Estimates, from a fitted model

Q: What is the ML-estimated static relative permittivity of Br1 Co1?
A: 7.0. Q: What is the ML-estimated static relative permittivity of Cu<sub>0.11</sub>Zn<sub>0.89</sub>O?
A: 10.3.